Calculated results with some random noise added

Calculations on C on the P sublattice and one Si atom in place of a host In atom side by side in zinc-blende InP with approximate HSE06 yield a binding energy in the neutral charge state of 1.79 eV. With approximate HSE06, we obtain for the nearest-neighbour configuration of Ga at a site normally held by Si and an extra O atom between lattice sites in 4H-SiC (P63mc) a charge-conserving binding energy for Ga_Si(-1) + O_i(+1) → Ga_Si–O_i(0) of 1.16 eV. Calculations on a N interstitial in diamond cubic Si (Fd-3m) with approximate HSE06 yield an energy of the 0/-1 transition above the valence band top of 0.36 eV. With approximate HSE06, we obtain for Al on the Ti site paired with an Y_Ti substitution in anatase TiO2 a 0/-2 thermodynamic level (from VBM) of 1.48 eV. Calculations on interstitial Si atoms carrying total charge +4 in wurtzite BeO with approximate r2SCAN (remark: In r2SCAN another form that isn't compact lies up to 0.5 eV below the one that the barrier counts from) yield a migration barrier (within the (0 0 1) plane) of 2.03 eV. Calculations on Na migration by the interstitial mechanism in ZrSiO4 (I41/amd) (zircon-type, charge +1) with approximate r2SCAN yield a migration barrier (along [0 0 1]) of 0.41 eV. With approximate HSE06, we obtain for P on Si's site next to P on Si's site in beta-Si3N4 (remark: some electrons of P_Si–P_Si(-4) may be the host's own; P_Si–P_Si(-4) may not be converged) a ε(-2/-4) referenced to the valence band edge of 5.42 eV. With approximate HSE06, we obtain for the nearest-neighbour configuration of the S_P substitutional defect and O occupying one P site in zinc-blende GaP (F-43m) (remark: the host may rearrange around O_P–S_P(0)) a binding energy for all-neutral constituents of 2.11 eV. With approximate HSE06, we obtain for S on O's site next to Ta on Hf's site in monoclinic HfO2 (remark: S_O–Ta_Hf(+5) may not be converged; the host may rearrange around S_O–Ta_Hf(+5); a level of S_O–Ta_Hf may be missing) a thermodynamic +5/+3 level above the valence band of 0.9 eV. With approximate HSE06, we obtain for nitrogen replacing an oxygen atom in InGaZnO4 (P2/m) (an ordered alloy) (remark: N_O(+4) may not be converged) an energy of the +4/0 transition above the valence band top of 1.54 eV. Calculations on Si vacancy in orthorhombic Si2N2O with approximate HSE06 (remark: v_Si(-3) may not be converged; v_Si(-4) may not be converged; v_Si can rearrange into a lower defect) yield a depth of the -3/-4 level below the CBM of 1.77 eV. Calculations on W on Hf's site next to a vacancy of Hf in HfZrO4 (Pc) (an ordered alloy) with approximate HSE06 (remark: some electrons of W_Hf–v_Hf(-7) may be the host's own; W_Hf–v_Hf(-7) may not be converged; W_Hf–v_Hf can rearrange into a lower defect; some electrons of W_Hf(-3) may be the host's own; v_Hf can rearrange into a lower defect; a level of W_Hf–v_Hf may be missing) yield a binding energy (positive if they attract) (W_Hf(-3) + v_Hf(-4) → W_Hf–v_Hf(-7)) of -0.79 eV. With approximate HSE06, we obtain for substitutional Ti on the Ga site in the first coordination shell of C substituting for O in β-Ga2O3 (remark: C_O–Ti_Ga(+6) has rearranged away from the named sites; C_O–Ti_Ga(+6) may not be converged; the host may rearrange around C_O–Ti_Ga(+6); C_O(+5) may not be converged) a binding energy (positive if they attract) (C_O(+5) + Ti_Ga(+1) → C_O–Ti_Ga(+6)) of -1.64 eV. Calculations on Al on the Si sublattice paired with Ti at a site normally held by Hf at nearest-neighbour distance in hafnon (HfSiO4) with approximate HSE06 yield a +1/0 thermodynamic level (from VBM) of 0.09 eV. With approximate HSE06, we obtain for a nearest-neighbor pair of a missing S atom and a vacant Mo site in molybdenite (MoS2) (P63/mmc) (remark: v_Mo–v_S(-3) may not be converged) a binding energy (positive if they attract) (v_Mo(-2) + v_S(-1) → v_Mo–v_S(-3)) of 1.71 eV. Calculations on the nearest-neighbour configuration of the Al-on-C substitution and a vacancy left by a missing C atom in diamond with approximate HSE06 yield a binding energy, neutral complex from neutral partners of 7.41 eV. With approximate HSE06, we obtain for O on N's site next to S on N's site in wurtzite GaN (P63mc) a binding energy (positive if they attract) (O_N(+1) + S_N(+1) → O_N–S_N(+2)) of -0.58 eV. With approximate HSE06, we obtain for Mg on Sc's site next to Zr on Sc's site in cubic Sc2O3 (Ia-3) a distance of the 0/-2 level below the conduction band of 0.35 eV. With approximate HSE06, we obtain for Ti on the In site paired with a In vacancy [-2] in bixbyite In2O3 (remark: The lowest form's or the saddle's largest moves, in the smaller cell and then in HSE06, add up to over 0.8 Å, so HSE06's value is less sure) a migration barrier (in all three dimensions) of 2.64 eV. With approximate HSE06, we obtain for C on Si's site next to interstitial Li in α-quartz SiO2 (P3221) (remark: C_Si–Li_i can rearrange into a lower defect; the host may rearrange around Li_i(-1)) a binding energy for C_Si(0) + Li_i(-1) → C_Si–Li_i(-1) of 1.87 eV. With approximate HSE06, we obtain for the Ga_Ge-N_Ge pair in Ge-I a binding energy (positive if they attract) (Ga_Ge(-1) + N_Ge(-1) → Ga_Ge–N_Ge(-2)) of 0.27 eV. Calculations on As occupying one Ga site as a nearest neighbour of a single As atom replacing Ga in zinc-blende GaAs (F-43m) with approximate HSE06 (remark: the host may rearrange around As_Ga–As_Ga(0); at or just beyond a band edge in HSE06) yield a ε(0/-2) − E_V of 0.89 eV. With approximate HSE06, we obtain for P on the Si site paired with P replacing a Si atom in SiGe, ordered as zinc blende (the real alloy is random) (remark: P_Si–P_Si can rearrange into a lower defect; P_Si(+1) can rearrange into a lower defect) a binding energy (positive if they attract) (Fermi level at the conduction band's bottom) of -0.18 eV. With approximate HSE06, we obtain for the nearest-neighbour pair of a single Sc atom replacing Zr and C substituting for O in monoclinic ZrO2 (remark: C_O–Sc_Zr(+3) has rearranged away from the named sites) a transition level above valence band (+3/+1) of 3.13 eV. With approximate r2SCAN, we obtain for interstitially diffusing C in TiSi2 (C54) a diffusion barrier (along [1 0 0]) of 0.74 eV. With approximate HSE06, we obtain for the Ca_La-F_O complex in rhombohedral perovskite LaAlO3 a binding energy of the pair in charge state +1 of 0.26 eV. With approximate HSE06, we obtain for N occupying one O site next to the O vacancy in B1 MgO (remark: N_O–v_O(+5) may not be converged) a binding energy (positive if they attract) (N_O(+3) + v_O(+2) → N_O–v_O(+5)) of -1.14 eV. With approximate HSE06, we obtain for interstitial O next to interstitial O in α-Al2O3 an energy released by the reaction O_i(-2) + O_i(0) → O_i–O_i(-2) of 1.01 eV. Calculations on a single C atom replacing N with a single Mg atom replacing Al as its nearest neighbour in wurtzite AlN with approximate HSE06 yield a thermodynamic charge transition level (-1/-2) from the valence band of 3.21 eV. Calculations on vacancy-assisted F on O sites (with V_O) with charge +1 in GeO2 (P3121) (α-quartz) with approximate r2SCAN yield an energy barrier for diffusion (excluding formation) (in all three dimensions) of 3.93 eV.